Surrogate-model predictions

| Crystal | Functional | Remark | Work of separation [J/m²] |
|---|---|---|---|
| fcc Co(111)/β-Ta₂N(0001) | ML-r2SCAN+rVV10 | - | 5.6 |
| Fm-3m Al(110) on Im-3m Ta(111) | ML-r2SCAN+rVV10 | - | 4.5 |
| tetragonal Y₂BiO₂(001)/α-Al(100) | ML-r2SCAN+rVV10 | - | 2.2 |
| ruthenium diboride-structured OsB₂(110) covered by Ta(110) | ML-r2SCAN+rVV10 | this method has passed no lab check, and failed one on pairs that react | 5.4 |
| P63/mmc Nd(0001) on I-42d CuBSe2(101) | ML-r2SCAN+rVV10 | this method failed a lab check: work of separation | 2.1 |
| orthorhombic In₄Se₃(010)/tetragonal Cu₂CdSiTe₄(001) | ML-r2SCAN+rVV10 | - | 0.3 |
| orthorhombic Ag₃Sn(001)/monoclinic As₂Te₃(001) | ML-r2SCAN+rVV10 | this method failed a lab check: work of separation | 0.6 |
| hexagonal Mo₂GaC(0001)/tetragonal CuGaS₂(101) | ML-r2SCAN+rVV10 | this method failed a lab check: work of separation | 2.6 |
| P63/mmc Os(0001) on Pnma SrV2O6(100) | ML-r2SCAN+rVV10 | this method failed a lab check: work of separation | 0.9 |
| C40 NbGe₂(0001)/cubic Rb₂O(111) | ML-r2SCAN+rVV10 | this method failed a lab check: work of separation | 0.5 |
| tetragonal FePt(101)/cubic Ag₂O(110) | ML-r2SCAN+rVV10 | this method failed a lab check: work of separation | 2.3 |
| rock-salt PaAs(100)/hexagonal TaSi₂(0001) | ML-r2SCAN+rVV10 | - | 3 |
| orthorhombic CsS(010)/trigonal Se(101̄0) | ML-r2SCAN+rVV10 | - | 0.3 |
| Pnma YF3(101) on I4/mcm CsN3(100) | ML-r2SCAN+rVV10 | - | 0.6 |
| P4/mbm Nb3B2(100) on R-3m LaCuO2(01-12) | ML-r2SCAN+rVV10 | this method failed a lab check: work of separation | 2.3 |
| pyrite-type CuS₂(110)/α-Al(100) | ML-r2SCAN+rVV10 | - | 2.1 |
| tetragonal InBi(102)/tetragonal Pt₃Ge(101) | ML-r2SCAN+rVV10 | - | 1.7 |
| Sn-terminated orthorhombic perovskite-structured CaSnO₃(010) covered by AgMg(110) | ML-r2SCAN+rVV10 | this method failed a lab check: a work of adhesion's change between two substrates | 2.1 |
| P-3m1 Mg3Sb2(0001) on F-43m ZnSe(110) | ML-r2SCAN+rVV10 | - | 0.7 |
| tetragonal Zr₂Ni(110)/α-W(100) | ML-r2SCAN+rVV10 | - | 5.3 |
| tetragonal TaO₂(100)/cubic HfO₂(110) | ML-r2SCAN+rVV10 | this method failed a lab check: work of separation | 1.9 |
| trigonal Ta₂C(0001)/cubic K₂Pt(111) | ML-r2SCAN+rVV10 | this method failed a lab check: work of separation | 2.1 |
| WC-type MoP(0001)/tetragonal La₂Pd₂O₅(110) | ML-r2SCAN+rVV10 | this method failed a lab check: work of separation | 2.3 |
| β-WP₂(021)/C40 TaGe₂(101̄1) | ML-r2SCAN+rVV10 | - | 2.1 |
| rhombohedral KNdTe₂(0001)/tetragonal MgF₂(101) | ML-r2SCAN+rVV10 | - | 0.3 |
| Pm-3n Nb3Sn(100) on P6/mmm AlB2(0001) | ML-r2SCAN+rVV10 | - | 3.8 |
| orthorhombic perovskite-structured LaGaO₃(010) covered by Ti(0001) | ML-r2SCAN+rVV10 | this method failed a lab check: a work of adhesion's change between two substrates | 4.9 |
| hexagonal NbAu₂(112̄0)/hexagonal Hf₅Ge₃(101̄0) | ML-r2SCAN+rVV10 | - | 4.3 |
| orthorhombic PbBr₂(001)/cubic K₂Pt(111) | ML-r2SCAN+rVV10 | - | 0.6 |
| cubic MgAu(100)/orthorhombic BaSiO₃(001) | ML-r2SCAN+rVV10 | this method failed a lab check: work of separation | 0.7 |
| oP₁₀-CrB₄(100)/AlB2-type YSi₂(101̄0) | ML-r2SCAN+rVV10 | - | 3.8 |
| cubic ScAs(100)/bcc K(110) | ML-r2SCAN+rVV10 | - | 0.7 |